Estimates for ideal, clean interfaces

ML-r2SCAN+rVV10 gives Ba₃SnO(110) [Pm3̄m] covered by niobium diboride (101̄1) [P6/mmm] a work of separation of 1.12 J/m².
ML-r2SCAN+rVV10 gives TbHg(100) [Pm3̄m] covered by Sb₂Te(0001) [P3̄m1] a work of separation of 2.52 J/m².
ML-r2SCAN+rVV10 predicts that scandium(III) sulfide (001) [Fddd] covered by hafnium digermanide (010) [Cmcm] (remark: this method failed a lab check: work of separation) has a work of separation of 1.21 J/m².
ML-r2SCAN+rVV10 predicts that Pt3Sn(111) on Si-ended RuSi(111) (caesium chloride structure) (remark: this method has passed no lab check, and failed one on pairs that react) has a work of separation of 3.26 J/m².
ML-r2SCAN+rVV10 predicts that zinc silicon nitride (010) [Pna2₁] covered by neodymium aluminate (101̄4) [R3̄c] has a work of separation of 2.05 J/m².
ML-r2SCAN+rVV10 gives a film of Pt₃Sn(111) on scandium phosphate (100) (remark: this method failed a lab check: a work of adhesion's change between two substrates) a work of separation of 0.54 J/m².
ML-r2SCAN+rVV10 predicts that zinc monoantimonide (010) [Pbca] covered by dicobalt boride (101) [I4/mcm] (remark: this method failed a lab check: work of separation) has a work of separation of 2.35 J/m².
ML-r2SCAN+rVV10 gives germanium selenide (001) [Pnma] covered by lanthanum nitride (100) [Fm3̄m] a work of separation of 1.2 J/m².
ML-r2SCAN+rVV10 gives LiRhO₂(101̄4) [R3̄m] covered by strontium(101̄1) [P6₃/mmc] (remark: this method failed a lab check: work of separation) a work of separation of 2.3 J/m².
ML-r2SCAN+rVV10 predicts that tellurium dioxide (100) [P4₁2₁2] covered by cobalt(100) [Fm3̄m] (remark: this method failed a lab check: work of separation) has a work of separation of 1.14 J/m².
ML-r2SCAN+rVV10 gives Immm V3B4(001) on P-6m2 MoP(0001) a work of separation of 5.38 J/m².
ML-r2SCAN+rVV10 predicts that iron diarsenide (010) [Pnnm] covered by Th₂N₂Te(102) [I4/mmm] has a work of separation of 0.84 J/m².